Estimates, from a fitted model

compound | ML-estimated formation energy [eV atom⁻¹]
AuIn3 = -0.15
Cs2IrBr6 = -1.2
MnAg3 = 0.03
Ta-Al compound TaAl₂ = -0.27
YNO₄ = -1.8
Si₃Fe₂ = -0.34
strontium yttrium titanium nitride (Sr₂YTi₂N₅) = -1.6
P₀.₈₃Te₀.₁₇ = -0.04
Ho-Cd compound HoCd₃ = -0.33
Pt2.97Ni0.03Te4 = -0.29
Na3TaBr2O9 = -1.3
OI = -0.22
Al6V = -0.17
SrDyO3 (Pnma) = -3.4
rubidium silver fluoride (Rb₃Ag₂F₅) = -2.2
Mn-Fe-Sn compound Mn₃FeSn₂ = -0.08
Mo-Au compound MoAu₄ = 0.14
Mg₂SiS₄ = -1.4
MnH₈MoO₈ = -1.4
Rb₆As₄S₉ = -0.9
LiAl2 = -0.11
TiSiO₄ (titanium orthosilicate) = -3.2
K₅(AsO₄)Se = -1.7
Hf-Rh-Zn compound HfRh₀.₈₉Zn₂.₁₁ = -0.56
K₂GeO₃ (potassium metagermanate) = -2.1
La2BeO4 = -3.5
tantalum arsenide (Ta₂.₄As₁.₆) = -0.51
BaMgSc₂H₂O₆ = -3.0
Co-Pt compound Co₃Pt₅ = -0.11
Mg-Ga-Cu compound MgGa₂Cu = -0.19
rubidium yttrium fluoride (RbYF₄) = -4.0
silver mercury chloride (Ag₂HgCl₄) (P2₁/c, no. 14) = -0.71